These calculated values have been blurred a little, so none is exact.

The unrelaxed work of separation W_sep obtained with approximate r2SCAN+rVV10 for monolayer arsenene on VS2 is 0.32 J/m^2.
Note on the Pb(100)–1L-BiOI interface: unrelaxed work of separation W_sep with approximate r2SCAN+rVV10 is 0.5 J/m^2.
The approximate r²SCAN unrelaxed work of separation for crystalline MoZrN2 on amorphous ZrO2 (remark: a learned potential made the glass) is about 2.90 J/m^2.
Evaluating the unrelaxed work of separation W_sep for the Sb(0001)–1L-HfS₂ interface with approximate r2SCAN+rVV10 gives 0.06 J/m^2.
For a CdPt/amorphous Al₂O₃ stack (remark: a learned potential made the glass), the unrelaxed work of separation at the approximate r²SCAN level of theory is 1.00 J/m^2.
In the case of the V(110)–1L-GaSe interface (remark: the sheet didn't stay whole), the unrelaxed work of separation W_sep from approximate r2SCAN+rVV10 is about 3.7 J/m^2.
What does approximate r2SCAN+rVV10 give for the unrelaxed work of separation W_sep of the Ga(010)–1L-InSe interface? 0.7 J/m^2.
Using approximate r2SCAN+rVV10, we find that the unrelaxed work of separation W_sep for monolayer WSi2N4 on Sn(100) is 0.16 J/m^2.
Approximate r2SCAN+rVV10 unrelaxed work of separation W_sep for the Ti₂CCl₂–1L-SnS interface: about 0.1 J/m^2.
Q: What is the approximate r²SCAN unrelaxed work of separation for a crystalline Hf₃Ti/amorphous HfSiO₄ stack, interfacial oxygen 7 nm⁻² (remark: a learned potential made the glass)? A: about 1.66 J/m^2.
With approximate r2SCAN+rVV10, the unrelaxed work of separation W_sep for the Mg(10-10)–1L-SnSe₂ interface (remark: the sheet didn't stay whole) is 7.33 J/m^2.
As for the Pd(110)–1L-WSSe (Se side down) interface, the unrelaxed work of separation W_sep with approximate r2SCAN+rVV10 comes out at 1.8 J/m^2.
This section concerns monolayer SnSe2 on TaN(110) (remark: the sheet didn't stay whole), whose unrelaxed work of separation W_sep in approximate r2SCAN+rVV10 is 5.65 J/m^2.
Applied to crystalline Ta3Ir on amorphous Al2O3 with 4.5 O/nm² between them (remark: a learned potential made the glass), approximate r²SCAN gives the unrelaxed work of separation as 2.48 J/m^2.
At the approximate r²SCAN level, the unrelaxed work of separation for Ni3W on amorphous SiO2 (remark: a learned potential made the glass) is about 0.9 J/m^2.
For a system consisting of crystalline Pt3Hf on amorphous HfO2 with 7 O/nm² between them (remark: a learned potential made the glass), the approximate r²SCAN unrelaxed work of separation is about 4.56 J/m^2.
